Output of a DFT surrogate for real and hypothetical materials

Calculations on CuGa2 on ZnTe(110) with ML-r2SCAN with HSE06 band edges (remark: this method failed a lab check) yield a barrier height ΦBn of 1.15 eV.
Calculations on a RuO₂ contact to BAs(001) with ML-r2SCAN with HSE06 band edges (remark: this method failed a lab check) yield a barrier height ΦBn of 1.46 eV.
Calculations on ZrGe on AlGaSb2(110) with ML-r2SCAN with HSE06 band edges (remark: this method failed a lab check) yield a barrier height ΦBn of 0.38 eV.
Calculations on VIr3 on 3C-SiC(001) with ML-r2SCAN with HSE06 band edges (remark: this method failed a lab check) yield a barrier height ΦBn of 0.76 eV.
Calculations on Ni3Si on Ga2AsP(001) with ML-r2SCAN with HSE06 band edges (remark: this method failed a lab check) yield a barrier height ΦBn of 1.10 eV.
Calculations on a ScRh contact to ZnTe(001) with ML-r2SCAN with HSE06 band edges (remark: this method failed a lab check) yield a barrier height ΦBn of 1.04 eV.
With ML-r2SCAN with HSE06 band edges, we obtain for a Zr₂Ga contact to AlGaAs₂(001) (remark: this method failed a lab check) a barrier height ΦBn of 0.77 eV.
With ML-r2SCAN with HSE06 band edges, we obtain for a W₅Si₃ contact to In₂AsP(001) (remark: this method failed a lab check) a barrier height ΦBn of 0.00 eV.
Calculations on a RuGa contact to AlGaN₂(101̄0) with ML-r2SCAN with HSE06 band edges (remark: this method failed a lab check) yield a barrier height ΦBn of 2.04 eV.
Calculations on a Hf₃Si₂ contact to 4H-SiC(0001) with ML-r2SCAN with HSE06 band edges (remark: this method failed a lab check) yield a barrier height ΦBn of 0.94 eV.
With ML-r2SCAN with HSE06 band edges, we obtain for an Y₂Au contact to GaN(0001) (remark: this method failed a lab check) a barrier height ΦBn of 0.93 eV.
Calculations on a Zn contact to GaN(0001̄) with ML-r2SCAN with HSE06 band edges (remark: this method failed a lab check) yield a barrier height ΦBn of 1.29 eV.